ML estimates for real and hypothetical materials (not simulated directly).

formula, theory, remark, result
orthorhombic Ca2SiO4(010)/α-Bi2Ti4O11(201) heterostructure, ML-r2SCAN+rVV10 with HSE06 band edges, -, valence-band edge of Ca2SiO4 above that of Bi2Ti4O11 -0.2 eV
α-BaCu2S2(100)/zircon-type ZrSiO4(100) heterostructure, ML-r2SCAN+rVV10 with HSE06 band edges, -, valence-band edge of BaCu2S2 above that of ZrSiO4 4.0 eV
orthorhombic LaAsTe(101)/rhombohedral RbTbSe2(10-14) heterostructure, ML-r2SCAN+rVV10 with HSE06 band edges, 4f levels left out, valence-band edge of LaAsTe above that of RbTbSe2 1.1 eV
R-3m NaHoS2(10-14) on Fm-3m ZrO2(110), ML-r2SCAN+rVV10 with HSE06 band edges, 4f levels left out, valence-band edge of NaHoS2 above that of ZrO2 1.7 eV
rhombohedral NaErS2(10-11)/rhombohedral CuGaO2(01-12) heterostructure, ML-r2SCAN+rVV10 with HSE06 band edges, 4f levels left out, valence-band edge of NaErS2 above that of CuGaO2 -0.2 eV
rhombohedral LaCuO2(11-20)/orthorhombic Sc2Te3(001) heterostructure, ML-r2SCAN+rVV10 with HSE06 band edges, -, valence-band edge of LaCuO2 above that of Sc2Te3 -2.0 eV
I41/a CaZnF4(112) on P6322 SrTa4O11(11-20), ML-r2SCAN+rVV10 with HSE06 band edges, -, valence-band edge of CaZnF4 above that of SrTa4O11 -2.1 eV
"rhombohedral Al2O3(01-12)/tetragonal Ba2TiSi2O8(100) heterostructure, fit 2", ML-r2SCAN+rVV10 with HSE06 band edges, -, valence-band edge of Al2O3 above that of Ba2TiSi2O8 0.6 eV
tetragonal AgAlS2(101)/rhombohedral B6As(10-11) heterostructure, ML-r2SCAN+rVV10 with HSE06 band edges, -, valence-band edge of AgAlS2 above that of B6As -0.1 eV
rhombohedral KLaTe2(01-12)/cubic Ge(100) heterostructure, ML-r2SCAN+rVV10 with HSE06 band edges, -, valence-band edge of KLaTe2 above that of Ge -1.3 eV
"monoclinic Cu2SiS3(010)/cubic ZnSe(110) heterostructure, fit 2", ML-r2SCAN+rVV10 with HSE06 band edges, -, valence-band edge of Cu2SiS3 above that of ZnSe 0.6 eV
cubic ScNiSb(110)/layered antiperovskite Na4OI2(001) heterostructure, ML-r2SCAN+rVV10 with HSE06 band edges, -, valence-band edge of ScNiSb above that of Na4OI2 2.7 eV
Fm-3m BaTe(100) on P-3m1 SrMg2N2(0001), ML-r2SCAN+rVV10 with HSE06 band edges, -, valence-band edge of BaTe above that of SrMg2N2 -0.5 eV
orthorhombic Ba2ZnSb2(010)/hexagonal SrP(10-10) heterostructure, ML-r2SCAN+rVV10 with HSE06 band edges, -, valence-band edge of Ba2ZnSb2 above that of SrP 0.2 eV
ferroelectric orthorhombic ZrO2(100)/cubic Xe(100) heterostructure, ML-r2SCAN+rVV10 with HSE06 band edges, -, valence-band edge of ZrO2 above that of Xe -0.1 eV
Fm-3m Rb2TeCl6(111) on P63/mmc BN(0001), ML-r2SCAN+rVV10 with HSE06 band edges, -, valence-band edge of Rb2TeCl6 above that of BN 0.1 eV